two-layer CaCl2(H2O)2 / ML-r2SCAN+rVV10 (remark: this method failed a lab check) / work of separation: 0.410 J/m²
two-layer NiSeO3 / ML-r2SCAN+rVV10 (remark: this method failed a lab check) / work of separation: 0.344 J/m²
two-layer ThS3 / ML-r2SCAN+rVV10 (remark: this method failed a lab check) / work of separation: 0.279 J/m²
two-layer Na2Hf(OH)6 / ML-r2SCAN+rVV10 (remark: this method failed a lab check) / work of separation: 0.456 J/m²
bilayer Mg(OH)2(H2O) / ML-r2SCAN+rVV10 (remark: this method failed a lab check) / work of separation: 0.611 J/m²
two-layer TaS4Cl / ML-r2SCAN+rVV10 (remark: this method failed a lab check) / work of separation: 0.259 J/m²
bilayer TcPt3 / ML-r2SCAN+rVV10 (remark: this method failed a lab check) / work of separation: 0.439 J/m²
two-layer Ti2PS2 / ML-r2SCAN+rVV10 (remark: this method failed a lab check) / work of separation: 0.371 J/m²
two-layer Zr2AsTe2 / ML-r2SCAN+rVV10 (remark: this method failed a lab check) / work of separation: 0.359 J/m²
bilayer NbReCl4 / ML-r2SCAN+rVV10 (remark: this method failed a lab check) / work of separation: 0.231 J/m²
two-layer FeCoSe4 / ML-r2SCAN+rVV10 (remark: this method failed a lab check) / work of separation: 0.567 J/m²
bilayer SiP2S6 / ML-r2SCAN+rVV10 (remark: this method failed a lab check) / work of separation: 0.259 J/m²
bilayer LuOI / ML-r2SCAN+rVV10 (remark: this method failed a lab check) / work of separation: 0.265 J/m²
two-layer WSe2 / ML-r2SCAN+rVV10 (remark: this method failed a lab check) / work of separation: 0.350 J/m²
two-layer Ga2Te3 / ML-r2SCAN+rVV10 (remark: this method failed a lab check) / work of separation: 0.256 J/m²
two-layer CaHCl / ML-r2SCAN+rVV10 (remark: this method failed a lab check) / work of separation: 0.363 J/m²